Surrogate-model predictions for real and hypothetical materials.

ML-r2SCAN predicts that the Ni(P) alloy at 700 K has a ΔG_seg at grain boundaries of -1.02 eV. ML-r2SCAN predicts that the Pt(N) alloy at 450 K has a ΔG_seg at grain boundaries of -0.43 eV. ML-r2SCAN gives Zn in Ag at 900 K a ΔG_seg at grain boundaries of -0.15 eV. ML-r2SCAN predicts that the Au(Tl) alloy at 700 K has a ΔG_seg at grain boundaries of -0.37 eV. ML-r2SCAN gives the Cu(O) alloy at 650 K a ΔG_seg at grain boundaries of -0.83 eV. ML-r2SCAN gives Tl in Co at 450 K a ΔG_seg at grain boundaries of -0.94 eV. ML-r2SCAN gives the Ta(In) alloy at 800 K a ΔG_seg at grain boundaries of -0.35 eV. ML-r2SCAN predicts that N in Ni at 450 K has a ΔG_seg at grain boundaries of -0.91 eV. ML-r2SCAN predicts that the Cu(Sr) alloy at 400 K has a ΔG_seg at grain boundaries of -2.00 eV. ML-r2SCAN gives the Mo(Os) alloy at 550 K a ΔG_seg at grain boundaries of -0.91 eV. ML-r2SCAN gives the Cu(As) alloy at 850 K a ΔG_seg at grain boundaries of -0.58 eV. ML-r2SCAN predicts that the Ti(Tl) alloy at 900 K has a ΔG_seg at grain boundaries of -0.33 eV. ML-r2SCAN predicts that the Ta(Zr) alloy at 800 K has a ΔG_seg at grain boundaries of -0.52 eV. ML-r2SCAN gives Tc in Ag at 750 K a ΔG_seg at grain boundaries of -0.03 eV. ML-r2SCAN predicts that the Ni(I) alloy at 750 K has a ΔG_seg at grain boundaries of -1.31 eV. ML-r2SCAN gives the Pd(Zn) alloy at 650 K a ΔG_seg at grain boundaries of -0.11 eV.